Output of a DFT surrogate for known or invented materials (not first-principles results)

crystal; space group; theory; electron DOS mass mde [m0]
ScY2LaS6; No. 63; ML-r2SCAN+rVV10; 1.2